Machine-learning estimates, not calculations

[estimated HSE] β-Ga2O3 (C2/m), P on Ga's site next to interstitial N (remark: shallow levels aren't counted): transition level (+/3+) above Ev = 1.55 eV
[ML-estimated r²SCAN] polar orthorhombic HfO2 (#29), migration of the vanadium interstitial, neutral charge state: migration barrier = 2.2 eV
[estimated HSE] zircon (ZrSiO4), Cu-Sb pair (Cu_Zr–Sb_Si) (remark: shallow levels aren't counted): donor level (0/+) below Ec = 5.93 eV
[ML-estimated HSE] 4H-SiC, B-Cl pair (B_Si–Cl_Si): Eb (isolated defects minus complex) for neutral pair from neutral constituents = 2.73 eV
[estimated HSE] bixbyite In2O3, Cu-N pair (Cu_In–N_O) (remark: shallow levels aren't counted): transition level (3+/4+) below Ec = 2.14 eV
[estimated r²SCAN] zinc-blende ZnS (#216), migration of the Zr interstitial, 2+ charge state: migration barrier = 1.22 eV
[surrogate HSE] zircon-type HfSiO4 (#141), migration of the Cu interstitial, neutral charge state: migration barrier = 0.18 eV
[ML-predicted HSE] zinc-blende GaAs, C-Li pair (C_As–Li_Ga): Eb (isolated defects minus complex) for C_As′ + Li_Ga′ ⇌ (C_As-Li_Ga)′′ = -0.14 eV
[ML-estimated HSE] A-type La2O3, Ni-Cl pair (Ni_La–Cl_i) (remark: shallow levels aren't counted): transition level (4−/3−) above Ev = 4.41 eV
[ML-predicted r²SCAN] wurtzite GaN (#186), migration of the F interstitial, 1+ charge state: migration barrier = 1.87 eV
[ML-HSE] 2H-WS2 (#194), K-N pair (K_W–N_S): Eb (isolated defects minus complex) for EF at the CBM = -0.63 eV
[surrogate HSE] 2H-MoS2 (#194), Re-Be pair (Re_Mo–Be_i) (remark: shallow levels aren't counted): double donor level (+/2+) below Ec = 1.01 eV
[surrogate HSE] low quartz (SiO2), As-Hf pair (As_Si–Hf_Si): Eb (isolated defects minus complex) for neutral pair from neutral constituents = 0.35 eV
[ML-estimated HSE] θ-Al2O3 (C2/m), Ge on Al's site next to Hf on Al's site (remark: shallow levels aren't counted): acceptor level (−/0) above Ev = 5.89 eV
[ML-estimated r²SCAN] monoclinic ZrO2 (#14), migration of the Ta interstitial, 4+ charge state: migration barrier = 2.27 eV
[ML-estimated HSE] tetragonal SrTiO3 (I4/mcm), Ca on Sr's site next to interstitial F (remark: shallow levels aren't counted): donor level (0/+) above Ev = 0.49 eV
[ML-predicted HSE] cubic Y2O3 (#206), Be-Li pair (Be_Y–Li_i) (remark: shallow levels aren't counted): triple donor level (2+/3+) below Ec = 5.4 eV
[ML-HSE] zinc-blende GaP, F-Be pair (F_P–Be_i): Eb (isolated defects minus complex) for F_P^{×} + Be_i^{×} ⇌ (F_P-Be_i)^{×} = 1.87 eV
[surrogate HSE] zinc-blende InP (#216), Ga-C pair (Ga_P–C_i) (remark: shallow levels aren't counted): donor level (0/+) below Ec = 0.93 eV
[surrogate r²SCAN] CaF2 (Fm-3m), Br migration by the interstitial mechanism, fluorite-type, charge +1: migration barrier = 1.06 eV
[ML-HSE] β-Si3N4, As-K pair (As_N–K_i): Eb (isolated defects minus complex) for As_N^{×} + K_i′ ⇌ (As_N-K_i)′ = 1.06 eV
[estimated r²SCAN] BeO (P63mc), Fe migration by the vacancy mechanism, wurtzite, on Be's site, paired with a vacancy of Be, charge -2: migration barrier = 2.15 eV
[ML-HSE] HfZrO4 (Pc), In on Zr's site next to Sb on Zr's site, an ordered alloy: Eb (isolated defects minus complex) for EF at the CBM = -0.13 eV
[ML-predicted HSE] wurtzite ZnO, P-Mn pair (P_O–Mn_i): Eb (isolated defects minus complex) for P_O^{•} + Mn_i^{••} ⇌ (P_O-Mn_i)^{•••} = 1.3 eV
[ML-predicted r²SCAN] α-quartz GeO2 (#152), migration of the vanadium interstitial, 3+ charge state: migration barrier = 1.12 eV
[ML-HSE] BN (#216), Ca-Mg pair (Ca_B–Mg_B) (remark: shallow levels aren't counted): double acceptor level (2−/−) above Ev = 2.51 eV
[surrogate HSE] InGaZnO4 (#10), Re-Mn pair (Re_Ga–Mn_i), an ordered alloy: Eb (isolated defects minus complex) for EF at the CBM = 0.78 eV
[ML-HSE] diamond cubic Si (#227), complex of substitutional Bi and interstitial vanadium: Eb (isolated defects minus complex) for Bi_Si^{•} + vanadium_i^{×} ⇌ (Bi_Si-vanadium_i)^{•} = 0.25 eV
[ML-estimated r²SCAN] AlN (P63mc), P migration by the interstitial mechanism, wurtzite, charge +1: migration barrier = 1.34 eV
[ML-HSE] 2H-WSe2, Re-Cu pair (Re_W–Cu_i): Eb (isolated defects minus complex) for Re_W^{•} + Cu_i^{•} ⇌ (Re_W-Cu_i)^{••} = -0.39 eV
[ML-HSE] zinc-blende GaSb, Mg-Sn pair (Mg_Ga–Sn_Ga): Eb (isolated defects minus complex) for EF at the CBM = 0.22 eV
[ML-predicted HSE] rutile (TiO2), Ca-I pair (Ca_Ti–I_O): Eb (isolated defects minus complex) for Ca_Ti′′ + I_O^{•} ⇌ (Ca_Ti-I_O)′ = 0.31 eV